Estimated by a model fitted to DFT

Formula & Method & Remark & Work of separation (WoS) [J/m2] \\
\hline
I-43m Pd16S7(110) on P21/m ZrS3(001) & ML-estimated r2SCAN+rVV10 & this method failed a lab check: work of separation & 1.16 \\
Fm-3m Rb2PtCl6(100) on P-3m1 Ba5Nb4O15(0001) & ML-estimated r2SCAN+rVV10 & - & 0.33 \\
La (111) (Fm-3m) on InGaO₃ (0001) (P6₃/mmc) & ML-estimated r2SCAN+rVV10 & this method failed a lab check: work of separation & 3.83 \\
Al (111) (Fm-3m) on TlInTe₂ (110) (I4/mcm) & ML-estimated r2SCAN+rVV10 & this method failed a lab check: work of separation & 0.8 \\